These calculated values have been blurred a little, so none is exact

approximate HSE gives the complex formed by Hf-site Sn and Hf-site In (SnHf–InHf) in baddeleyite-type hafnium oxide (remark: the host may rearrange around In_Hf–Sn_Hf(+1)) an E(+1/0) - E$_{VBM}$ of 0.04 eV.